* amorphous Al0.5Si0.5O1.07N0.46/GaN stack: ML-r²SCAN with hybrid band edges (remark: a learned potential made the glass; this method failed a lab check) conduction band offset (Al0.5Si0.5O1.07N0.46 relative to GaN) 2.92 eV
* amorphous CaZrO3 on monolayer WS2: ML-r²SCAN with hybrid band edges (remark: a learned potential made the glass; this method failed a lab check) conduction band offset (CaZrO3 relative to WS2) 2.88 eV
* amorphous Ta1O1.52N0.65 on Ge7Sn: ML-r²SCAN with hybrid band edges (remark: a learned potential made the glass; this method failed a lab check) conduction band offset (Ta1O1.52N0.65 relative to Ge7Sn) 1.50 eV
* amorphous La0.5Ti0.5O1.5N0.17/GaAs stack: ML-r²SCAN with hybrid band edges (remark: a learned potential made the glass; this method failed a lab check) conduction band offset (La0.5Ti0.5O1.5N0.17 relative to GaAs) 1.39 eV
* amorphous Y0.7Ge0.3O1.65/GaN stack: ML-r²SCAN with hybrid band edges (remark: a learned potential made the glass; this method failed a lab check) conduction band offset (Y0.7Ge0.3O1.65 relative to GaN) 1.44 eV
* amorphous Sn0.5Sc0.5O1.5N0.17/GaN stack: ML-r²SCAN with hybrid band edges (remark: a learned potential made the glass; this method failed a lab check) conduction band offset (Sn0.5Sc0.5O1.5N0.17 relative to GaN) -0.08 eV
* amorphous La0.8Ga0.2O1.5/4H-SiC stack: ML-r²SCAN with hybrid band edges (remark: a learned potential made the glass; this method failed a lab check) conduction band offset (La0.8Ga0.2O1.5 relative to 4H-SiC) 0.21 eV
* amorphous Y0.5Tb0.5O1.09N0.27/1L MoSe2 stack: ML-r²SCAN with hybrid band edges (remark: a learned potential made the glass; this method failed a lab check; 4f levels left out) conduction band offset (Y0.5Tb0.5O1.09N0.27 relative to MoSe2) 2.54 eV
* amorphous Hf0.6Ta0.4O1.34P0.57/Si stack: ML-r²SCAN with hybrid band edges (remark: a learned potential made the glass; this method failed a lab check) conduction band offset (Hf0.6Ta0.4O1.34P0.57 relative to Si) 0.69 eV
* amorphous Zr0.6Zn0.4O1.6/GaN stack: ML-r²SCAN with hybrid band edges (remark: a learned potential made the glass; this method failed a lab check) conduction band offset (Zr0.6Zn0.4O1.6 relative to GaN) 1.21 eV
* amorphous Ca0.9Lu0.1O1.05 on GaN: ML-r²SCAN with hybrid band edges (remark: a learned potential made the glass; this method failed a lab check) conduction band offset (Ca0.9Lu0.1O1.05 relative to GaN) 1.01 eV
* amorphous Mg0.7Y0.3O0.7N0.3/4H-SiC stack: ML-r²SCAN with hybrid band edges (remark: a learned potential made the glass; this method failed a lab check) conduction band offset (Mg0.7Y0.3O0.7N0.3 relative to 4H-SiC) -0.69 eV
* amorphous Lu0.6P0.4O1.16N0.5/SiGe stack: ML-r²SCAN with hybrid band edges (remark: a learned potential made the glass; this method failed a lab check) conduction band offset (Lu0.6P0.4O1.16N0.5 relative to SiGe) 2.67 eV
* amorphous Ti0.5Y0.5O1.27N0.32/GaN stack: ML-r²SCAN with hybrid band edges (remark: a learned potential made the glass; this method failed a lab check) conduction band offset (Ti0.5Y0.5O1.27N0.32 relative to GaN) 0.79 eV
* amorphous ZrO2/1L WS2 stack: ML-r²SCAN with hybrid band edges (remark: a learned potential made the glass; this method failed a lab check) conduction band offset (ZrO2 relative to WS2) 1.41 eV
* amorphous Y0.6Al0.4O1.5/4H-SiC stack: ML-r²SCAN with hybrid band edges (remark: a learned potential made the glass; this method failed a lab check) conduction band offset (Y0.6Al0.4O1.5 relative to 4H-SiC) 0.57 eV